Properties predicted by machine learning (not calculations)

When PbPd6Li (P63/mmc) is calculated with ML-r2SCAN, the Drude plasma energy ħΩ_p is 3.6 eV.
We ran ML-r2SCAN on Ni6LaGe4 (P-6m2) and found that its compression modulus is 156 GPa.
When the Cu(100)/Bi2Se3 monolayer contact is calculated with ML-r2SCAN+rVV10, the W_ad (unrelaxed) is 1.5 J m⁻².
When Co3Nb2Mn2Se18 (P21/m) is calculated with ML-r2SCAN, the heat of formation is -0.5 eV atom⁻¹.